# Neural-network predictions

Within ML-HSE06 + SOC, a Ga₀.₈₇₅In₀.₁₂₅Sb/Al₀.₅In₀.₅As heterostructure, pseudomorphic on GaAs(001) (remark: this method failed a lab check) is found to have a hole barrier from the first layer into the second of 1.3 eV.

an Al₀.₆₂₅Ga₀.₃₇₅As₀.₅₆₂₅P₀.₄₃₇₅/GaAs heterostructure, pseudomorphic on Al₀.₅Ga₀.₅As(001) was studied in ML-HSE06 + SOC (remark: this method failed a lab check), where its hole barrier from the first layer into the second equals -0.5 eV.

an Al₀.₉₃₇₅Ga₀.₀₆₂₅As₀.₅P₀.₅/Ga₀.₆₂₅Al₀.₃₇₅P heterostructure, pseudomorphic on AlAs₀.₁₈₇₅P₀.₈₁₂₅(001) was studied in ML-HSE06 + SOC (remark: this method failed a lab check), where its hole barrier from the first layer into the second equals 0.0 eV.

an Al₀.₁₈₇₅Ga₀.₈₁₂₅As₀.₉₃₇₅Sb₀.₀₆₂₅/Ga₀.₈₁₂₅In₀.₁₈₇₅P heterostructure, pseudomorphic on GaAs(001) was studied in ML-HSE06 + SOC (remark: this method failed a lab check), where its hole barrier from the first layer into the second equals 0.4 eV.

an AlSb₀.₄₃₇₅P₀.₅₆₂₅/GaP₀.₀₆₂₅As₀.₉₃₇₅ heterostructure, pseudomorphic on Hg₀.₅Cd₀.₅S(110) was studied in ML-HSE06 + SOC (remark: this method failed a lab check), where its hole barrier from the first layer into the second equals -0.3 eV.

Within ML-HSE06 + SOC, a Si₀.₅₉₃₇₅Ge₀.₂₈₁₂₅Sn₀.₁₂₅/In₀.₄₃₇₅Al₀.₀₆₂₅Ga₀.₅P heterostructure, pseudomorphic on Ge(110) (remark: this method failed a lab check) is found to have a hole barrier from the first layer into the second of 0.8 eV.

Within ML-HSE06 + SOC, Al0.5625Ga0.4375As/In0.6875Al0.3125As0.6875P0.3125 on InP(001) (remark: this method failed a lab check) is found to have a hole barrier from the first layer into the second of 0.1 eV.

Within ML-HSE06 + SOC, InAs/In0.5625Al0.4375As0.125Sb0.875 on AlSb(110) (remark: this method failed a lab check) is found to have a hole barrier from the first layer into the second of -0.5 eV.

a Ge/In₀.₃₇₅Al₀.₀₆₂₅Ga₀.₅₆₂₅P heterostructure, pseudomorphic on Si₀.₂₅Ge₀.₇₅(001) was studied in ML-HSE06 + SOC (remark: this method failed a lab check), where its hole barrier from the first layer into the second equals 1.0 eV.

a Cd₀.₆₂₅Zn₀.₃₇₅Se/In₀.₅Ga₀.₅As₀.₂₅P₀.₇₅ heterostructure, pseudomorphic on Al₀.₈₇₅Ga₀.₁₂₅As(001) was studied in ML-HSE06 + SOC (remark: this method failed a lab check), where its hole barrier from the first layer into the second equals -0.4 eV.

Within ML-HSE06 + SOC, In0.8125Al0.1875As0.4375P0.5625/Al0.9375Ga0.0625As on In0.3125Al0.6875As(001) (remark: this method failed a lab check) is found to have a hole barrier from the first layer into the second of 0.2 eV.

an Al₀.₉₃₇₅Ga₀.₀₆₂₅As₀.₃₁₂₅P₀.₂₅Sb₀.₄₃₇₅/Al₀.₄₃₇₅Ga₀.₅₆₂₅As₀.₂₅Sb₀.₇₅ heterostructure, pseudomorphic on GaAs(110) was studied in ML-HSE06 + SOC (remark: this method failed a lab check), where its hole barrier from the first layer into the second equals -0.7 eV.

Within ML-HSE06 + SOC, Hg0.625Mg0.375S0.8125Se0.1875/In0.1875Ga0.8125As0.6875Sb0.3125 on InP(001) (remark: this method failed a lab check) is found to have a hole barrier from the first layer into the second of -1.3 eV.

an AlSb₀.₆₈₇₅As₀.₃₁₂₅/Cd₀.₈₁₂₅Mg₀.₁₈₇₅S₀.₅₆₂₅Se₀.₄₃₇₅ heterostructure, pseudomorphic on ZnTe(110) was studied in ML-HSE06 + SOC (remark: this method failed a lab check), where its hole barrier from the first layer into the second equals 1.5 eV.

Within ML-HSE06 + SOC, a Zn₀.₃₇₅Hg₀.₆₂₅S/Al₀.₂₅In₀.₇₅As heterostructure, pseudomorphic on GaSb(001) (remark: this method failed a lab check) is found to have a hole barrier from the first layer into the second of -0.4 eV.

Within ML-HSE06 + SOC, a ZnTe/In₀.₇₅Al₀.₂₅As₀.₄₃₇₅Sb₀.₅₆₂₅ heterostructure, pseudomorphic on GaSb(001) (remark: this method failed a lab check) is found to have a hole barrier from the first layer into the second of -0.5 eV.

a Cd₀.₃₇₅Hg₀.₆₂₅Te/Cd₀.₅₆₂₅Hg₀.₄₃₇₅Te heterostructure, pseudomorphic on CdTe(110) was studied in ML-HSE06 + SOC (remark: this method failed a lab check), where its hole barrier from the first layer into the second equals 0.1 eV.

an InAs/Al₀.₃₁₂₅In₀.₆₈₇₅As heterostructure, pseudomorphic on InP(001) was studied in ML-HSE06 + SOC (remark: this method failed a lab check), where its hole barrier from the first layer into the second equals 0.3 eV.

GaAs/Zn0.25Cd0.75S on GaAs(001) was studied in ML-HSE06 + SOC (remark: this method failed a lab check), where its hole barrier from the first layer into the second equals 1.4 eV.

Within ML-HSE06 + SOC, In0.3125Ga0.6875As/In0.375Al0.625As0.4375Sb0.5625 on GaAs(001) (remark: this method failed a lab check) is found to have a hole barrier from the first layer into the second of -0.5 eV.

an AlSb₀.₆₈₇₅As₀.₃₁₂₅/In₀.₁₈₇₅Al₀.₇₅Ga₀.₀₆₂₅As₀.₉₃₇₅Sb₀.₀₆₂₅ heterostructure, pseudomorphic on GaAs(110) was studied in ML-HSE06 + SOC (remark: this method failed a lab check), where its hole barrier from the first layer into the second equals 0.7 eV.

a Ga₀.₄₃₇₅Al₀.₅₆₂₅Sb/Cd₀.₀₆₂₅Zn₀.₉₃₇₅Te heterostructure, pseudomorphic on InAs₀.₄₃₇₅Sb₀.₅₆₂₅(001) was studied in ML-HSE06 + SOC (remark: this method failed a lab check), where its hole barrier from the first layer into the second equals 0.4 eV.

Within ML-HSE06 + SOC, a Ga₀.₅₆₂₅In₀.₄₃₇₅As/Ga₀.₈₇₅In₀.₁₂₅As heterostructure, pseudomorphic on Ge(110) (remark: this method failed a lab check) is found to have a hole barrier from the first layer into the second of 0.1 eV.

Within ML-HSE06 + SOC, a GaSb₀.₆₈₇₅As₀.₃₁₂₅/Al₀.₆₈₇₅Ga₀.₃₁₂₅As₀.₈₁₂₅Sb₀.₁₈₇₅ heterostructure, pseudomorphic on AlAs₀.₄₃₇₅Sb₀.₅₆₂₅(110) (remark: this method failed a lab check) is found to have a hole barrier from the first layer into the second of 0.6 eV.

In0.125Ga0.875Sb/In0.6875Al0.3125As0.875Sb0.125 on GaSb(001) was studied in ML-HSE06 + SOC (remark: this method failed a lab check), where its hole barrier from the first layer into the second equals 0.6 eV.

an InSb₀.₅As₀.₅/GaSb heterostructure, pseudomorphic on GaSb(001) was studied in ML-HSE06 + SOC (remark: this method failed a lab check), where its hole barrier from the first layer into the second equals -0.1 eV.

Within ML-HSE06 + SOC, In0.0625Ga0.9375P0.6875Sb0.3125/Al0.25Ga0.75As0.625Sb0.375 on Si0.75Ge0.25(001) (remark: this method failed a lab check) is found to have a hole barrier from the first layer into the second of -0.2 eV.

In0.75Ga0.25As0.75P0.25/In0.3125Al0.6875As0.9375P0.0625 on In0.3125Al0.6875As0.9375P0.0625(001) was studied in ML-HSE06 + SOC (remark: this method failed a lab check), where its hole barrier from the first layer into the second equals 0.4 eV.

Zn0.5625Cd0.4375Se/InAs0.6875P0.3125 on InAs(001) was studied in ML-HSE06 + SOC (remark: this method failed a lab check), where its hole barrier from the first layer into the second equals -0.6 eV.

a GaP₀.₉₃₇₅As₀.₀₆₂₅/GaP₀.₈₇₅As₀.₁₂₅ heterostructure, pseudomorphic on Ge(110) was studied in ML-HSE06 + SOC (remark: this method failed a lab check), where its hole barrier from the first layer into the second equals 0.0 eV.

GaAs0.9375P0.0625/Al0.375Ga0.625As0.6875Sb0.3125 on GaAs(001) was studied in ML-HSE06 + SOC (remark: this method failed a lab check), where its hole barrier from the first layer into the second equals -0.3 eV.

Within ML-HSE06 + SOC, an In₀.₅₆₂₅Al₀.₄₃₇₅As₀.₅P₀.₅/Al₀.₆₂₅In₀.₃₇₅As heterostructure, pseudomorphic on InP(001) (remark: this method failed a lab check) is found to have a hole barrier from the first layer into the second of -0.1 eV.